Machine-learning estimates, not calculations

| formula | space group | case | functional | remark | result |
|---|---|---|---|---|---|
| rhombohedral lanthanum aluminum oxide | - | calcium-sodium pair (Ca_La–Naᵢ) | surrogate DFT-HSE06 | shallow levels aren't counted | transition level below conduction band (+2/+1) 5.29 eV |
| cubic indium(III) phosphide | F4̄3m | aluminum-phosphorus pair (Al_In–P_In) | surrogate DFT-HSE06 | - | binding energy (positive if they attract) (Al_In(0) + P_In(+1) → Al_In–P_In(+1)) 0.04 eV |
| θ-Al2O3 | C2/m | Ge on Al's site next to Re on Al's site | ML-predicted DFT-HSE06 | shallow levels aren't counted | transition level above valence band (+1/0) 4.87 eV |
| wurtzite GaN | P63mc | Ca on Ga's site next to interstitial N | ML-estimated DFT-HSE06 | shallow levels aren't counted | transition level above valence band (0/-1) 2.48 eV |